Surrogate-model predictions

Calculations on Ta in interstitial configuration [+3] in Al2O3 [R-3c] (corundum) with ML-r2SCAN yield a long-range migration barrier of 3.5 eV.

With surrogate r2SCAN, we obtain for the -2 state of Se_P bound to a nearest-neighbour P vacancy in InP [F-43m] (zinc-blende) a migration barrier of 2.41 eV.

Calculations on Mo migration by the interstitial mechanism in BeO [P63mc] (wurtzite, charge 0) with surrogate r2SCAN yield an energy barrier for diffusion (excluding formation) of 1.73 eV.

With ML-predicted r2SCAN, we obtain for Nb_i, q = 0 in cubic BN a migration enthalpy of 2.07 eV.